Calculated results with some random noise added

| Crystal | Symmetry | System | Theory | Remark | Result |
|---|---|---|---|---|---|
| ZB AsGa | - | nearest-neighbor As(Ga)–C(As) pair | approximate HSE06 | - | complex binding energy (energy cost of separating the pair) for As(Ga)^{0} + C(As)^{-} ⇌ (As(Ga)–C(As))^{-} 0.23 eV |
| HfO4Zr | #7 | nearest-neighbor Sr(Hf)–W(Hf) pair, ordered alloy | approximate HSE06 | - | complex binding energy (energy cost of separating the pair) for Sr(Hf)^{2-} + W(Hf)^{-} ⇌ (Sr(Hf)–W(Hf))^{3-} -0.23 eV |
| 4H-CSi | #186 | nearest-neighbor Ga(Si)–O(i) pair | approximate HSE06 | - | complex binding energy (energy cost of separating the pair) for Ga(Si)^{0} + O(i)^{+} ⇌ (Ga(Si)–O(i))^{+} 1.61 eV |
| beta-Si3N4 | P63/m | C on N's site next to Ge on Si's site | approximate HSE06 | some electrons of C_N–Ge_Si(-3) may be the host's own | complex binding energy (energy cost of separating the pair) for C(N)^{-} + Ge(Si)^{2-} ⇌ (C(N)–Ge(Si))^{3-} -0.71 eV |
| α-Al2O3 | - | nearest-neighbor C(Al)–Cl(O) pair | approximate HSE06 | a lower state of C_Al–Cl_O(+3) may be missing; C_Al–Cl_O can rearrange into a lower defect | complex binding energy (energy cost of separating the pair) for C(Al)^{2+} + Cl(O)^{+} ⇌ (C(Al)–Cl(O))^{3+} 1.07 eV |
| polar orthorhombic HfO2 | #29 | nearest-neighbor C(O)–N(O) pair | approximate HSE06 | - | complex binding energy (energy cost of separating the pair) for Fermi energy at the conduction band edge -0.2 eV |
| rocksalt MgO | - | nearest-neighbor Sc(Mg)–Sc(Mg) pair | approximate HSE06 | - | complex binding energy (energy cost of separating the pair) for Sc(Mg)^{0} + Sc(Mg)^{+} ⇌ (Sc(Mg)–Sc(Mg))^{+} 0.66 eV |
| wurtzite GaN | P63mc | Al on Ga's site next to a vacancy of Ga | approximate HSE06 | - | complex binding energy (energy cost of separating the pair) for Al(Ga)^{0} + Vac(Ga)^{3-} ⇌ (Al(Ga)–Vac(Ga))^{3-} 0.22 eV |
| GaInO4Zn | #10 | nearest-neighbor Li(Zn)–Vac(Ga) pair, ordered alloy | approximate HSE06 | the host may rearrange around Li_Zn–v_Ga(+2); Li_Zn–v_Ga can rearrange into a lower defect; the host may rearrange around v_Ga(0); v_Ga can rearrange into a lower defect | complex binding energy (energy cost of separating the pair) for Li(Zn)^{+} + Vac(Ga)^{0} + h⁺ ⇌ (Li(Zn)–Vac(Ga))^{2+} 2.61 eV |
| anatase (O2Ti) | - | nearest-neighbor Al(Ti)–F(O) pair | approximate HSE06 | - | complex binding energy (energy cost of separating the pair) for Fermi energy at the conduction band edge 0.14 eV |
| alpha-quartz O2Si | - | nearest-neighbor N(O)–Zr(Si) pair | approximate HSE06 | - | complex binding energy (energy cost of separating the pair) for Fermi energy at the conduction band edge -0.69 eV |
| beta-Ga2O3 | #12 | nearest-neighbor Cl(O)–N(O) pair | approximate HSE06 | - | complex binding energy (energy cost of separating the pair) for neutral pair from neutral constituents 2.79 eV |
| diamond cubic Si | Fd-3m | Te on Si's site next to interstitial H | approximate HSE06 | - | complex binding energy (energy cost of separating the pair) for Te(Si)^{2+} + H(i)^{-} ⇌ (Te(Si)–H(i))^{+} 1.86 eV |
| cubic O3Y2 | - | nearest-neighbor Ca(Y)–Ge(Y) pair | approximate HSE06 | some electrons of Ca_Y–Ge_Y(-4) may be the host's own; some electrons of Ge_Y(-3) may be the host's own | complex binding energy (energy cost of separating the pair) for Fermi energy at the conduction band edge -0.72 eV |
| molybdenite (MoS2) | #194 | nearest-neighbor N(S)–O(S) pair | approximate HSE06 | - | complex binding energy (energy cost of separating the pair) for N(S)^{-} + O(S)^{0} ⇌ (N(S)–O(S))^{-} -0.06 eV |
| c-In2O3 | - | nearest-neighbor Sn(In)–F(i) pair | approximate HSE06 | F_i can rearrange into a lower defect | complex binding energy (energy cost of separating the pair) for Fermi energy at mid-gap -0.21 eV |
| c-AsB | - | nearest-neighbor Si(As)–Si(B) pair | approximate HSE06 | - | complex binding energy (energy cost of separating the pair) for Fermi energy at mid-gap 0.86 eV |
| rhombohedral AlLaO3 | #167 | nearest-neighbor Hf(Al)–Hf(Al) pair | approximate HSE06 | the host may rearrange around Hf_Al–Hf_Al(0) | complex binding energy (energy cost of separating the pair) for neutral pair from neutral constituents 0.47 eV |
| wurtzite OZn | - | nearest-neighbor Sn(Zn)–Sn(Zn) pair | approximate HSE06 | Sn_Zn–Sn_Zn(+4) may not be converged | complex binding energy (energy cost of separating the pair) for Sn(Zn)^{2+} + Sn(Zn)^{2+} ⇌ (Sn(Zn)–Sn(Zn))^{4+} -1.47 eV |
| wurtzite AlN | P63mc | Mg on Al's site next to a vacancy of Al | approximate HSE06 | Mg_Al–v_Al(+2) can rearrange into a lower defect; the host may rearrange around Mg_Al–v_Al(+2); Mg_Al–v_Al can rearrange into a lower defect; v_Al can rearrange into a lower defect | complex binding energy (energy cost of separating the pair) for Mg(Al)^{0} + Vac(Al)^{+} + h⁺ ⇌ (Mg(Al)–Vac(Al))^{2+} 0.43 eV |
| hexagonal BN | - | nearest-neighbor O(N)–Vac(N) pair | approximate HSE06 | O_N–v_N(+1) has rearranged away from the named sites; O_N–v_N can rearrange into a lower defect | complex binding energy (energy cost of separating the pair) for neutral pair from neutral constituents -1.08 eV |
| rutile GeO2 | - | nearest-neighbor As(Ge)–Vac(O) pair | approximate HSE06 | - | complex binding energy (energy cost of separating the pair) for As(Ge)^{+} + Vac(O)^{2+} ⇌ (As(Ge)–Vac(O))^{3+} -0.65 eV |
| 3C-GaP | - | nearest-neighbor N(P)–Te(P) pair | approximate HSE06 | the host may rearrange around N_P–Te_P(-1) | complex binding energy (energy cost of separating the pair) for N(P)^{0} + Te(P)^{+} + 2 e⁻ ⇌ (N(P)–Te(P))^{-} 0.45 eV |
| A-type La2O3 | - | nearest-neighbor F(O)–N(O) pair | approximate HSE06 | - | complex binding energy (energy cost of separating the pair) for F(O)^{+} + N(O)^{-} ⇌ (F(O)–N(O))^{0} -0.05 eV |